Learned estimates of DFT results

Ba5 La1 [P2/m, monoclinic] was studied in ML-r²SCAN, where its plasma frequency equals 1.32 eV.
Within ML-HSE06, F2 Hg3 Se2 [I213, cubic] is found to have an electronic permittivity of 5.47.